Surrogate-model predictions for materials that may not exist.

With ML-DFT-r2SCAN, we obtain for Sr5Ge3 on top of ZnO(0001) an interface energy per unit area of -1.25 J/m^2.